# Machine-learning estimates (not simulated directly)

ML-r²SCAN gives LiYNi2Ge2 (lithium yttrium nickel germanide) [P-3m1, #164] a rigidity modulus of 53 GPa.
ML-RPBE predicts that a (110) slab of Ga3Nb6Ti3ScN5 [P4/mmm, #123] has a DFT-RPBE H2O adsorption energy of -0.7 eV.
ML-HSE06 gives the (010) surface of YScGaN3 [Pmm2] (from the bulk band edges) a VBM depth below vacuum of 4.0 eV.
an ML model of the study of adsorption in HSE06+D4 (starting from r2SCAN+rVV10's structures) predicts that the (010) surface of NiPdAs4 [P21/c] has a CO adsorption energy (HSE06+D4) of -0.7 eV.
ML-r²SCAN predicts that Co4Os [Fmmm] has an enthalpy of formation of 0.1 eV atom⁻¹.
ML-r²SCAN predicts that amorphous Al52Sr29Ta19 oxynitride with 46% N (remark: a learned potential made the glass) has a static k value of 13.
ML-r²SCAN predicts that a Ti4P3 contact to SiGe (001) has an energy per unit interface area of 1.2 J m⁻².
ML-PBEsol+U gives Yb2OBr3 [Pnma, #62] an optical permittivity ε_opt of 4.7.